Values estimated by a neural network for possibly hypothetical materials (not first-principles results).

According to ML-r2SCAN+U, MnSbO2(PO4) (R3) has a mean electron mass of 0.51 electron masses.
According to ML-r2SCAN+rVV10, bilayer W5P2Se4 (remark: this method failed a lab check) has a work of separation of 0.376 J/m².
According to an ML model of the study of adsorption in HSE06+D4 (starting from r2SCAN's structures), the (001) surface of Fe3Sn4 (C2/m) has an adsorption energy of H by HSE06+D4 of -0.36 eV.
At the ML model of the study of adsorption in HSE06+D4 (starting from r2SCAN's structures) level, the (114) surface of MgCdZn2Se4 (I-42m) shows an adsorption energy of OH by HSE06+D4 of 0.99 eV.